Rough figures, taken from calculations and perturbed at random.

For reference, the approximate HSE06 (0/-1) CTL below the CBM for a complex of a substitutional Zn impurity at the Sn site and a substitutional Zn impurity at the Sn site in tetragonal rutile tin(IV) oxide (remark: the host may rearrange around Zn_Sn–Zn_Sn(0); the host may rearrange around Zn_Sn–Zn_Sn(-1)) is 0.85 eV.
The approximate HSE06 prediction for the (+1/0) CTL below the CBM of Hf on Al's site next to Ti on Al's site in wurtzite AlN (P63mc) is about 1.3 eV.
Here the (0/-1) CTL below the CBM for a substitutional Zn impurity at the Cu site in cuprite red copper oxide is given by approximate HSE06 as about -0.4 eV.
Using approximate HSE06, we find that the (0/-1) CTL below the CBM for a complex of a substitutional Se impurity at the S site and a substitutional Ti impurity at the Mo site in 2H-moly disulfide is 1.05 eV.
For the (-2/-3) CTL below the CBM of N on O's site next to a vacancy of O in hexagonal La2O3 (P-3m1) (remark: a level of N_O–v_O may be missing), approximate HSE06 yields about 0.43 eV.
The (+1/0) CTL below the CBM obtained with approximate HSE06 for a complex of a substitutional Al impurity at the Ti site and a substitutional Nb impurity at the Ti site in anatase (titanium(IV) oxide) is about 3.01 eV.
The approximate HSE06 data give the (+3/+2) CTL below the CBM for a complex of a substitutional Si impurity at the Al site and a vacancy on the O sublattice in rhombohedral perovskite lanthanum aluminium oxide as about 1.7 eV.
We report the approximate HSE06 (+2/0) CTL below the CBM for O vacancy in β-Ga2O3 (C2/m) as about 1.35 eV.
Evaluating the (+2/+1) CTL below the CBM for Li on Zn's site next to interstitial F in InGaZnO4 (P2/m, an ordered alloy) (remark: Li_Zn–F_i(+2) can rearrange into a lower defect; Li_Zn–F_i can rearrange into a lower defect) with approximate HSE06 gives about 2.70 eV.
The table lists the approximate HSE06 (+3/+1) CTL below the CBM for a complex of a substitutional F impurity at the O site and a vacancy on the O sublattice in hafnium(IV) silicate (HfSiO<sub>4</sub>) (I4<sub>1</sub>/amd) as 4.23 eV.
The short answer is that the approximate HSE06 (0/-1) CTL below the CBM for a complex of a substitutional B impurity at the Si site and a substitutional Sn impurity at the Si site in α-quartz silicon(IV) oxide (P3<sub>2</sub>21) is 6.0 eV.
